# Output of a DFT surrogate for possibly hypothetical materials

According to ML-r2SCAN shifted to the HSE06 gap, trigonal Sr₉Mn₄V₆Zn₂O₃₀ [P31m] has a threshold energy for direct absorption of 10 per micrometer of 3.15 eV.

At the ML-r2SCAN shifted to the HSE06 gap level, La2VO4(PO4) [I-4m2] shows a threshold energy for direct absorption of 10 per micrometer of 5.34 eV.